| compound | symmetry | theory | result |
|---|---|---|---|
| Sr4Ba3Mg | P4/mmm | ML-r²SCAN | bulk modulus −V(∂P/∂V) 11 GPa |
| MnBiF5 | P2_1/c, no. 14 | ML-r²SCAN | energy separation between the two highest valence bands 0.002 eV |